These calculated values have been blurred a little, so none is exact.

With the approximate r²SCAN functional, the diffusion activation energy for vacancy-assisted diffusion of substitutional vanadium on gold sites in fcc Au works out to about 1.55 eV.
The predicted upper limit on E_mig for 3D diffusion for migration of the hydrogen interstitial in wurtzite AlN (1+ charge state), using approximate r²SCAN, is 0.99 eV.
For migration of the hydrogen interstitial in wurtzite BeO (1+ charge state), we find the approximate r²SCAN energy barrier for migration within the (0 0 1) plane to be about 0.3 eV.
If approximate r²SCAN is used for Mg on In's site next to a vacancy of O in bixbyite In2O3 (Ia-3), the resulting energy of the lowest-lying structure found with net charge +1 and pair distance 4.98 Å, referenced to the closest pair is about 0.46 eV.
Next is FeAs on ZnO(10-10) (remark: this method failed its lab check), where approximate r2SCAN with HSE06 band edges puts the p-type SBH at about 2.54 eV.
Approximate HSE pairing energy for neutral pair from neutral constituents (energy cost of separating the pair) for a boron–boron defect pair (B(C)–B(C)) in 4H-SiC: 0.77 eV.
For cubic Ni₃Ge(110) on a cubic PbTe(100) substrate (remark: this method failed a lab check: a barrier's change between two metals on one substrate), we find the approximate r2SCAN+rVV10 with HSE06 band edges n-type SBH to be about -0.27 eV.
Q: What is the approximate r2SCAN (VASP, unrelaxed, cells: 4, k points: 2) E_seg relative to the bulk for B for Si in plane 3 (site 4, with 4 Si as neighbours) at a contact of amorphous Ti0.50Si0.50 on Si, sample 14? A: -0.73 eV.
For Ga on Mg's site next to Ti on Mg's site in MgO (Fm-3m), the metastable (+1/0) CTL above the VBM expected from approximate HSE is 5.76 eV.
For the (0/-2) CTL above the VBM of an aluminum–aluminum defect pair (Al(Zr)–Al(Zr)) in monoclinic ZrO₂ (P2₁/c), approximate HSE yields about 1.45 eV.
Q: What is the approximate r²SCAN energy of segregation from the germanium interior to the interface for substitutional Se on Ge or Si sites at the Ge/Si(001) interface (0.84 x 10^14 cm^-2)? A: 0.0 eV.
The short answer is that the approximate r2SCAN+rVV10 work of separation (WoS) for the Pt(001)/corundum-type In₂O₃(0001) interface (remark: this method failed a lab check: a work of adhesion's change between two substrates) is 1.83 J m⁻².
For a vacancy–fluorine defect pair (V(Si)–Fᵢ) in diamond cubic Si, the pairing energy for neutral pair from neutral constituents (energy cost of separating the pair) at the approximate HSE level of theory is 3.0 eV.
Property: energy of segregation from the germanium interior to the interface; system: the bromine interstitial defect at the interface formed by Si₀.₅Ge₀.₅ on the (001) face of germanium (1.55 x 10^14 cm^-2) (remark: the alloy is an ordered stand-in); approximate r²SCAN value: about -0.13 eV.
Result for a carbon–carbon defect pair (C(Al)–C(Al)) in alpha-Al₂O₃ (R3̄c) (remark: the host may rearrange around C_Al–C_Al(0); C_Al–C_Al(0) may not be converged), approximate HSE level, pairing energy for neutral pair from neutral constituents (energy cost of separating the pair): about 5.4 eV.
We report the approximate HSE pairing energy for neutral pair from neutral constituents (energy cost of separating the pair) for a cadmium–sulfur defect pair (Cd(Ga)–S(N)) in wurtzite GaN as about 3.29 eV.
For Mg on Ga's site next to interstitial Li in zinc-blende GaAs (F-43m), we find the approximate HSE pairing energy for neutral pair from neutral constituents (energy cost of separating the pair) to be 1.45 eV.
With the approximate HSE functional, the pairing energy for EF = Ev + Eg/2 (energy cost of separating the pair) for Se on Si's site next to Se on Si's site in diamond cubic Si (Fd-3m) works out to 1.5 eV.
